According to ML-r2SCAN, InPt₂Ba (R3̄m, #166) has an imaginary dielectric function ε2 (interband only) at 2 eV of 9.0. According to ML-r2SCAN, Co2NiGe3 (C2/m) has an imaginary dielectric function ε2 (interband only) at 2 eV of 15.5. According to ML-r2SCAN, Sn₃InLa₃ (C2/m, #12) has an imaginary dielectric function ε2 (interband only) at 2 eV of 18.4. At the ML-r2SCAN level, IrSc₂Si₂ (C2/m, #12) shows an imaginary dielectric function ε2 (interband only) at 2 eV of 16.0. According to ML-r2SCAN, Mg₃LaSi (P2₁/m, #11) has an imaginary dielectric function ε2 (interband only) at 2 eV of 23.6. At the ML-r2SCAN level, Ba3In3Au8 (Immm) shows an imaginary dielectric function ε2 (interband only) at 2 eV of 14.3. At the ML-r2SCAN level, Fe₅Cu₅Ca₂ (P1̄, #2) shows an imaginary dielectric function ε2 (interband only) at 2 eV of 16.6. According to ML-r²SCAN+U, FeCd₂O₄ (I4/mmm, #139) has an imaginary dielectric function ε2 (interband only) at 2 eV of 2.24.